Surrogate-model predictions

1. HfZrO4 [Pc], complex of a vacancy left by a missing O atom and an interstitial Cr atom at nearest-neighbour separation, an ordered alloy: ML-estimated HSE06 (remark: shallow levels aren't counted) -2/-4 thermodynamic level (from VBM) 5.49 eV
2. wurtzite GaN [P63mc], interstitial Cu atom with substitutional Be on the Ga site as its nearest neighbour: surrogate HSE06 binding energy with the Fermi level at mid-gap 1.38 eV
3. cubic BAs [F-43m], Cu at an interstitial site directly beside the Ga-on-B substitution: ML-HSE06 binding energy (positive if they attract) (Ga_B(0) + Cu_i(-1) → Ga_B–Cu_i(-1)) 0.17 eV
4. 4H-SiC, Bi on C's site next to Si on C's site: estimated HSE06 (remark: shallow levels aren't counted) E(+1/-1) − E_VBM 2.56 eV
5. 2H-MoS2, P on S's site next to interstitial Cu: ML-estimated HSE06 neutral-state association energy 2.01 eV
6. monoclinic ZrO2, Na at a site normally held by Zr with the Sr_Zr substitutional defect as its nearest neighbour: estimated HSE06 binding energy for all-neutral constituents 1.85 eV
7. Ge [Fd-3m], +1 state of the Ti_Ge-V_Ge pair, diamond-cubic: surrogate r2SCAN diffusion barrier 1.41 eV
8. o-HfO2 [Pca21], C substituting for O next to the Be-on-Hf substitution: estimated HSE06 energy lowering upon pairing, Be_Hf(-2) + C_O(+4) → Be_Hf–C_O(+2) 4.33 eV
9. wurtzite AlN, nearest-neighbour pair of K occupying one Al site and the Ti_Al substitutional defect: ML-predicted HSE06 neutral complex dissociation energy 3.01 eV
10. β-Ga2O3 [C2/m], substitutional Ba on the Ga sublattice next to substitutional Hf on the Ga sublattice: surrogate HSE06 pair binding energy (Ba_Ga(0) + Hf_Ga(+1) → Ba_Ga–Hf_Ga(+1)) 0.25 eV
11. α-quartz SiO2, B_Si-C_i complex: estimated HSE06 (remark: shallow levels aren't counted) -1/-3 level, VBM-referenced 6.75 eV
12. diamond cubic Si [Fd-3m], Be_i-Ni_i pair: ML-HSE06 (remark: shallow levels aren't counted) transition level above valence band (+2/0) 0.41 eV
13. TiSi2 [Fddd], substitutional Ru on the Si sublattice diffusing with a Si vacancy, C54: surrogate r2SCAN hopping barrier for long-range diffusion 1.48 eV
14. rutile SnO2 [P42/mnm], substitutional arsenic on the tin sublattice next to a vacancy on the tin site: surrogate HSE06 (remark: shallow levels aren't counted) thermodynamic +1/0 level above the valence band 1.45 eV
15. rutile GeO2, 1NN complex of the Ni interstitial with Fe substituting for Ge: ML-estimated HSE06 energy lowering upon pairing, Fe_Ge(-1) + Ni_i(+1) → Fe_Ge–Ni_i(0) 0.99 eV
16. C [Fd-3m], single Be interstitial with In on the C sublattice as its nearest neighbour: ML-HSE06 (remark: shallow levels aren't counted) energy of the +1/0 transition above the valence band top 1.01 eV